# Machine-learning estimates for possibly hypothetical materials

## AlMnO<sub>4</sub> in I4<sub>1</sub>md, tetragonal
ML-r²SCAN+U results
shear modulus: 113 GPa

## HfOsAs in P-62m
ML-r²SCAN results
shear modulus: 88 GPa